Estimated by a model fitted to DFT

- I4/mmm In(110) on R-3m Bi(01-12): surrogate r²SCAN+rVV10 work of separation 0.81 J/m²
- Ca(111) on Mo2N(101) (anti-anatase structure): surrogate r²SCAN+rVV10 (remark: this method has passed no lab check, and failed one on pairs that react) work of separation 2.83 J/m²
- Ge$_2$Sb$_2$Te$_5$(0001) on a Si$_2$N$_2$O(010) substrate: surrogate r²SCAN+rVV10 work of separation 0.4 J/m²
- PbO(100) on a SrMg$_2$N$_2$(10-11) substrate: surrogate r²SCAN+rVV10 work of separation 0.45 J/m²
- CoSi(100) on a LaBi(100) substrate: surrogate r²SCAN+rVV10 work of separation 1.69 J/m²
- monoclinic MoO$_2$(10-1) on a HoRh(110) substrate: surrogate r²SCAN+rVV10 work of separation 2.78 J/m²
- HfIr$_3$(110) on an YRh$_2$(110) substrate: surrogate r²SCAN+rVV10 work of separation 5.35 J/m²
- P212121 Ag2SiO3(001) on F-43m BP(100): surrogate r²SCAN+rVV10 work of separation 2.22 J/m²
- I41/amd HfSiO4(110) on F-43m InAs(100): surrogate r²SCAN+rVV10 work of separation 0.52 J/m²
- TiGa$_3$(001) on a Cu$_2$ZnSnS$_4$(100) substrate: surrogate r²SCAN+rVV10 (remark: this method failed a lab check: work of separation) work of separation 1.94 J/m²
- Pt(111) on a TbMg(100) substrate: surrogate r²SCAN+rVV10 work of separation 4.74 J/m²
- I41md NbP(001) on P21/c ZrO2(11-1): surrogate r²SCAN+rVV10 (remark: this method failed a lab check: work of separation) work of separation 2.34 J/m²